Estimates, from a fitted model

For each compound: ML-estimated resistivity [μΩ·cm]; ML-estimated formation enthalpy [eV/atom]; ML-estimated Young's modulus [GPa]
BaFe2As0.87P1.13 170, -0.78, 120
Ru4BaSi12 140, -0.44, 230
CaOs4Si12 150, -0.37, 250
V11P8 140, -0.84, 260
Rh2Al2NdC 70, -0.77, 150
TmFe4C8 140, 0.01, 270
B2ZnMn2 120, -0.29, 250
Cr2CaAs2 51, -0.60, 78
Re0.4W0.6O3 60, -1.91, 230
Ga3AlMn9 140, -0.20, 170
WSiS 77, -0.47, 250
LaScSi 150, -0.74, 100
Y2N [R-3m, no. 166] 55, -1.31, 120
FeBe 19, -0.18, 260
Ti2SeC 55, -1.21, 260
Pd3Se4 [C2/m, no. 12] 120, -0.32, 58
Gd6In4Al43 34, -0.24, 100
GdCo9Pd4 28, -0.13, 180
CoFe3N 100, -0.08, 180
Al3PtLa 33, -0.89, 140